Estimated by a model fitted to DFT

* alpha-Al2O3 in R-3c, #167, N(O)-Cr(i): surrogate hybrid DFT (HSE06) (remark: shallow levels aren't counted) double donor level (2+/1+) above Ev 2.41 eV
* α-quartz SiO2 in P3_221, #154, Si(O)-Zn(Si): ML-hybrid DFT (HSE06) (remark: shallow levels aren't counted) acceptor level (0/1-) above Ev 4.73 eV
* monoclinic ZrO2 in P2_1/c, #14, interstitial Te diffusion, q = +6: estimated DFT (r2SCAN) migration barrier 2.6 eV
* zinc-blende SiGe in F-43m, #216, Al(Si)-Al(Si), an ordered alloy: surrogate hybrid DFT (HSE06) Eb (positive = bound) for Al(Si) (q = -1) + Al(Si) (q = -1) -> (Al(Si)–Al(Si)) (q = -2) -0.33 eV